These calculated values have been blurred a little, so none is exact.

At the approximate r2SCAN+rVV10 level, the separation work for sulvanite-type Cu₃TaTe₄(100) on top of cubic ZnSe(110) is 0.51 J/m².
Note that the approximate r2SCAN+rVV10 separation work for Im-3m Ta(110) on F-43m YNiSb(110) (remark: this method failed a lab check: work of separation) is 3.1 J/m².
Approximate r2SCAN+rVV10 separation work for Fm-3m MgO(100) on P42/mnm FeF2(110): about 1.06 J/m².
Next is Ir(001)/In₂O₃(110) (bixbyite type) (remark: this method failed a lab check: a work of adhesion's change between two substrates), where approximate r2SCAN+rVV10 puts the ideal work of separation (W_sep) at 1.85 J/m².
Applied to TiAl(101)/Sn-terminated 211 MAX-type Ti₂SnC(0001), approximate r2SCAN+rVV10 gives the ideal work of separation (W_sep) as about 2.61 J/m².
Result for cubic NbC(100) on top of orthorhombic GeS(100) (remark: this method failed a lab check: work of separation), approximate r2SCAN+rVV10 level, separation work: 0.43 J/m².
Method: approximate r2SCAN+rVV10; property: separation work; structure: trigonal TiTe₂(0001) on top of cubic LaN(100) (remark: this method failed a lab check: work of separation); value: 0.52 J/m².
What does approximate r2SCAN+rVV10 give for the separation work of tetragonal Mo₃B₂(201) on top of monoclinic TiS₃(001) (remark: this method failed a lab check: work of separation)? 2.4 J/m².
[approximate r2SCAN+rVV10] The separation work for SiO₂(001) (I4̄2d) on top of cubic perovskite RbCaF₃(100) is about 1.41 J/m².
In approximate r2SCAN+rVV10, the separation work associated with Fm-3m Pt(111) on F-43m InP(111)B (remark: this method failed a lab check: work of separation) is about 2.78 J/m².
Here the separation work for tetragonal WSi₂(001) on top of tetragonal Ti₅Se₄(110) is given by approximate r2SCAN+rVV10 as about 2.05 J/m².
In approximate r2SCAN+rVV10, the separation work associated with orthorhombic CaSnO₃(100) on top of orthorhombic CaBr₂(010) is 1.1 J/m².
For the separation work for half-Heusler YNiSb(110) on top of rutile-type CoF₂(100), the approximate r2SCAN+rVV10 value is 2.20 J/m².
Our approximate r2SCAN+rVV10 estimate of the separation work for full-Heusler Co₂FeSi(110) on top of cubic CoAl₂O₄(110) (remark: this method failed a lab check: work of separation) is about 1.7 J/m².
If you need the separation work for cubic FeCo(110) on top of monoclinic NbAs₂(001), approximate r2SCAN+rVV10 gives 3.93 J/m².
With exchange and correlation described by approximate r2SCAN+rVV10, the separation work for rhombohedral KSmS₂(101̄4) on top of orthorhombic BaZnF₄(010) is about 0.88 J/m².
If approximate r2SCAN+rVV10 is used for P63/mmc Ti(10-11) on P63/mmc Dy(10-10), the resulting separation work is about 2.88 J/m².
Approximate r2SCAN+rVV10 separation work for hexagonal MoTe₂(0001) on top of orthorhombic TaVO₅(010): 0.19 J/m².
